Surrogate-model predictions

Task: estimate the ML-estimated r2SCAN meta-GGA result for interstitial Co diffusion in wurtzite zinc oxide (P6$_3$mc) (q=+1).
Answer: migration barrier 0.81 eV

Q: What does ML-predicted HSE06 hybrid DFT give for a C substitutional on O neighboring F in an interstitial position in o-hafnium oxide (Pca2$_1$)?
A: The binding energy of the complex (energy cost of separating the pair) for Fermi level at the host's own trapped hole's level is -1.82 eV.

Q: What does ML-estimated HSE06 hybrid DFT give for a Sc substitutional on Zr neighboring vanadium in an interstitial position in monoclinic zirconia (remark: shallow levels aren't counted)?
A: The (−1/−2) CTL above the VBM is 5.02 eV.

Task: estimate the ML-predicted HSE06 hybrid DFT result for an As substitutional on N neighboring K in an interstitial position in wurtzite gallium nitride.
Answer: binding energy of the complex (energy cost of separating the pair) for Fermi energy at the conduction band edge 0.19 eV

Task: estimate the estimated HSE06 hybrid DFT result for Br on O's site next to Li on In's site in bixbyite In2O3 (Ia-3).
Answer: binding energy of the complex (energy cost of separating the pair) for $\mathrm{Br_{O}}^{+1}$ + $\mathrm{Li_{In}}^{0}$ → ($\mathrm{Br_{O}}$-$\mathrm{Li_{In}}$)$^{+1}$ 2.45 eV

Q: What does ML-predicted HSE06 hybrid DFT give for a Li substitutional on Al neighboring a vacant Al site in corundum (alumina) (remark: shallow levels aren't counted)?
A: The (−1/−2) CTL below the CBM is 6.27 eV.

Task: estimate the ML-predicted HSE06 hybrid DFT result for substitutional Cu neighboring substitutional Sn in diamond (carbon) (remark: shallow levels aren't counted).
Answer: (0/−1) CTL above the VBM 1.9 eV

Task: estimate the estimated HSE06 hybrid DFT result for an Al substitutional on Ga neighboring a S substitutional on P in cubic gallium phosphide.
Answer: binding energy of the complex (energy cost of separating the pair) for neutral pair from neutral constituents 0.07 eV